# Predictions of a model fitted to DFT for real and hypothetical materials (not first-principles results)

Task: estimate the ML-r²SCAN result for HfZr7Mo16O64 (space group C2/m).
Answer: hole mass 14.2 m_e

Q: What does ML-r²SCAN give for trigonal AgGa(SeO4)2 (space group P-3)?
A: The hole mass is 6.6 m_e.

Q: What does ML-r2SCAN+U give for triclinic MnAlZrO5 (space group P-1)?
A: The hole mass is 4.8 m_e.

Q: What does ML-r²SCAN give for Cu3Co(PO4)4 (space group Pm)?
A: The hole mass is 3.19 m_e.

Q: What does ML-r2SCAN+U give for rhombohedral CdTcF6 (space group R-3)?
A: The hole mass is 10.4 m_e.

Q: What does ML-r2SCAN+rVV10 give for hexagonal Ba3Sr3As4P2 (space group P-62m)?
A: The hole mass is 0.78 m_e.

Task: estimate the ML-r2SCAN+rVV10 result for triclinic Mg(BC4N4)2·6H2O (space group P-1).
Answer: hole mass 11.4 m_e

Task: estimate the ML-r2SCAN+U result for orthorhombic Ga16Co8RuPt7O48 (space group I212121).
Answer: hole mass 10.1 m_e

Task: estimate the ML-r2SCAN+rVV10 result for orthorhombic LaBr2F (space group Immm).
Answer: hole mass 1.60 m_e

Task: estimate the ML-r2SCAN+rVV10 result for orthorhombic ordered GeTe0.5S1.5 (space group Cmc21).
Answer: hole mass 1.15 m_e

Q: What does ML-r2SCAN, without spin-orbit coupling, averaged at 300 K, over all directions give for tetragonal Be4HfN4 (space group P4/nbm)?
A: The mean hole mass is 1.04 mₑ.

Q: What does ML-HSE06 with spin-orbit coupling where it matters, averaged at 300 K, over all directions give for tetragonal ordered MgTe0.5Se0.5 (space group P-4m2)?
A: The mean hole mass in HSE06 is 0.86 mₑ.

Task: estimate the ML-r²SCAN result for tetragonal Al2Si3PbO11 (space group I-4).
Answer: hole mass 10.2 m_e

Task: estimate the ML-r2SCAN+rVV10 result for monoclinic H24C20N5O9F (space group C2).
Answer: hole mass 14.0 m_e

Task: estimate the ML-r²SCAN result for tetragonal Ra2PrO3Br (space group P4/nmm).
Answer: hole mass 1.81 m_e

Task: estimate the ML-r²SCAN result for triclinic La5Y11O24 (space group P1).
Answer: hole mass 6.5 m_e

Q: What does ML-r²SCAN give for cubic CaPtSeO6 (space group Im-3)?
A: The hole mass is 4.4 m_e.

Q: What does ML-r2SCAN+rVV10 give for Bi3SbSe6 (space group P21/m)?
A: The hole mass is 1.12 m_e.

Task: estimate the ML-r2SCAN+U result for monoclinic SrMn(PO4)2 (space group C2/m).
Answer: hole mass 2.98 m_e

Task: estimate the ML-r²SCAN result for orthorhombic NaRaH3 (space group Imma).
Answer: hole mass 0.92 m_e

Q: What does ML-r²SCAN give for Ga2Hg10RhF22 (space group C2/m)?
A: The hole mass is 6.7 m_e.

Task: estimate the ML-r2SCAN+rVV10 result for LaLiO2 (space group Cc).
Answer: hole mass 2.51 m_e

Q: What does ML-r²SCAN give for trigonal Ba3Cr8GeP12O47 (space group P-3m1)?
A: The hole mass is 14.2 m_e.

Q: What does ML-r2SCAN+U give for ZnFe(SeO3)2 (space group P-1)?
A: The hole mass is 26.4 m_e.

Task: estimate the ML-r²SCAN result for orthorhombic PuO2I2 (space group Pnma).
Answer: hole mass 1.28 m_e

Task: estimate the ML-r²SCAN result for orthorhombic Ca2(BO3)F (space group Pnma).
Answer: hole mass 2.62 m_e

Task: estimate the ML-HSE06 with spin-orbit coupling where it matters, averaged at 300 K, over all directions result for tetragonal AgMg2AlS4 (space group I-42m) (carriers: holes).
Answer: mean hole mass in HSE06 2.52 mₑ

Task: estimate the ML-r2SCAN+rVV10 result for monoclinic Tl2PuBr4H2 (space group C2/m).
Answer: hole mass 3.4 m_e

Q: What does ML-r²SCAN give for rhombohedral Ag3TaTeSe3 (space group R3m)?
A: The hole mass is 0.68 m_e.

Task: estimate the ML-r2SCAN+rVV10 result for rhombohedral TlLaTe2 (space group R-3m).
Answer: hole mass 0.277 m_e

Q: What does ML-r²SCAN give for Na4Ga2Se5 (space group P21/c)?
A: The hole mass is 1.65 m_e.

Task: estimate the ML-r2SCAN+rVV10 result for Cd4HgPb3Se8 (space group P1).
Answer: hole mass 0.63 m_e